Estimates from a network trained on simulations (not simulated directly)

ML-r²SCAN gives a (1 0 1)-oriented surface of zirconium diarsenide (ZrAs2) [Pnma, orthorhombic] a surface formation energy of 1.1 J/m².
ML-r²SCAN gives Ir3Mn [I4/mcm, tetragonal] a resistivity ρ at 300 K of 31 μΩ-cm.
ML-r²SCAN gives Er2Hf9Ti4N18 [P-4m2] (remark: 4f levels left out) an estimated band gap of 0.0 eV.
ML-r²SCAN predicts that La3P4Ru2RhAu [P-62m, hexagonal] has an estimated band gap of 0.0 eV.
ML-r²SCAN gives Sr3PdSb2 [Pnma, orthorhombic] a B0 of 39 GPa.
ML-DD-RSH-CAM predicts that the Al_Mg defect in Cu2MgSiSeS3 [Cm, monoclinic] (remark: further charges may be stable) has a (0/−) defect level above the top of the valence band of 3.0 eV.
ML-r2SCAN+rVV10 with HSE06 band edges predicts that a film of Rh(111) on MgTiO3(0001) has a Schottky barrier height for electrons of 2.3 eV.
ML-r2SCAN+rVV10 predicts that SbS24I3 [R3m, rhombohedral] has a mh* of 3 m_e.